1. CuCoPdO₄ in Imma: ML-HSE06 hybrid DFT optical permittivity ε_opt 11.5
2. KNaCr2O4 in C2/m: ML-PBEsol+U optical permittivity ε_opt 4.44
3. ordered Mg₀.₂₅Zn₀.₂₅Cd₀.₂₅Hg₀.₂₅Se in Amm2: ML-r2SCAN meta-GGA static dielectric constant 11.3
4. InP₀.₆₂₅As₀.₃₇₅/Al₀.₃₇₅Ga₀.₆₂₅As₀.₁₂₅Sb₀.₈₇₅ heterostructure, strained to InP (001): ML-HSE06 with spin–orbit coupling (remark: this method failed a lab check) hole barrier from InAs₀.₃₇₅P₀.₆₂₅ into Al₀.₃₇₅Ga₀.₆₂₅As₀.₁₂₅Sb₀.₈₇₅ -0.80 eV
5. Ti₃Al–a-ZrO₂ interface, with 4.5 interfacial O atoms per nm²: ML-r2SCAN meta-GGA (remark: a learned potential made the glass; this method failed a lab check) effective metal work function 3.68 eV
6. Ru (0001)–Bi₂Te₃ monolayer interface: ML-r²SCAN+rVV10 with HSE06 band edges (remark: this method failed a lab check) Schottky barrier Φ_n -0.72 eV
7. Zn₃₇Hf₈.₇O₅₄.₃ glass: ML-r²SCAN+rVV10 (remark: a learned potential made the glass) modulus of elasticity in tension 98 GPa
8. Ca₀.₅Pb₀.₅Hf₀.₅Ti₀.₅O₃/SrZrO₃ heterostructure, strained to Ba₀.₅Pb₀.₅ZrO₃ (001): an ML model of a dielectric-dependent hybrid with spin–orbit coupling (remark: this method failed a lab check) electron barrier from Ca₀.₅Pb₀.₅Hf₀.₅Ti₀.₅O₃ into SrZrO₃ 1.29 eV
9. MnPt₂O₆(0001) surface in P3̄1m: ML-r2SCAN meta-GGA surface energy 0.79 J/m^2
10. AuTa16Mo7O48 in P-1: ML-r²SCAN+U CBM effective mass 4.1 m_e
11. ThTiZrN₄ in Cmc2₁: ML-r2SCAN meta-GGA bulk modulus K 203 GPa
12. Ca₃Cu₂InO₉ in P3̄m1: ML-r2SCAN meta-GGA formation energy -1.72 eV per atom
13. NdIrMg in P6̄2m: ML-r2SCAN meta-GGA bulk modulus K 94 GPa
14. CaTi(PO4)2 in Pnma: ML-r2SCAN meta-GGA elastic shear modulus 48.4 GPa
15. amorphous SiO₂/HfO₂ with a dipole layer of Tl oxide (3.6×10¹⁴ cations/cm²): ML-r2SCAN meta-GGA (remark: a learned potential made the glass; this method failed a lab check; the HfO2 is largely crystalline) V_t shift -1.157 V
16. SiBN:H glass (34 at.% Si, 28 at.% B, 29 at.% N and 9 at.% H, mass density 2.351 g cm⁻³): ML-r²SCAN+rVV10 (remark: a learned potential made the glass) modulus of elasticity in tension 147 GPa
17. aluminum, dilute-limit Cu incorporation: ML-r2SCAN meta-GGA E_sol relative to the pure solute element -0.09 eV
18. Ga₀.₁₂₅In₀.₈₇₅As/In₀.₆₈₇₅Al₀.₃₁₂₅As₀.₁₂₅P₀.₈₇₅ heterostructure, strained to In₀.₃₇₅Al₀.₆₂₅As (001): ML-HSE06 with spin–orbit coupling (remark: this method failed a lab check) electron barrier from In₀.₈₇₅Ga₀.₁₂₅As into In₀.₆₈₇₅Al₀.₃₁₂₅As₀.₁₂₅P₀.₈₇₅ 0.83 eV
19. Sr₂SnF₈ in C2/m: ML-r2SCAN meta-GGA (remark: without LO-TO splitting) highest Γ-point phonon frequency 582 cm⁻¹
20. SrCu₂GeSe₄ in Ama2, at 300 K: ML-r2SCAN meta-GGA κ_lat without phonon-isotope scattering 1.20 W/m-K
21. SrAl₄O₇ (110) on AlGaN₂ (010) [wurtzite (10-10)]: ML-r²SCAN+rVV10 with HSE06 band edges hole barrier from SrAl₄O₇ into AlGaN₂ -1.13 eV
22. amorphous SiO₂/HfO₂ gate stack with 75% Ac–25% P oxide dipole layer: ML-r2SCAN meta-GGA (remark: a learned potential made the glass; this method failed a lab check; the HfO2 is largely crystalline) V_t shift -0.564 V
23. Fr₆K₃MgBe₂Sb₅ in P2₁/c: ML-r2SCAN meta-GGA optical permittivity ε_opt 5.76
24. amorphous Ge51Ta24Al16Zr9 oxide: ML-r²SCAN+rVV10 (remark: a learned potential made the glass) modulus of elasticity in tension 72 GPa